Formula	Method	Interface dipole [eV]
Pm-3m LaB6(111) on P63mc InN(0001)B, fit 3	ML-r²SCAN+rVV10	-0.36
P4/mmm K2PtCl4(001) on R-3 CaSnF6(11-20), fit 2	ML-r²SCAN+rVV10	-0.88
KPrO₂(0001)/BaSnO₃(100), lattice match 3	ML-r²SCAN+rVV10	-2.70
monoclinic BiVO₄(010)/CuPS₂(001) (Pnma)	ML-r²SCAN+rVV10	0.27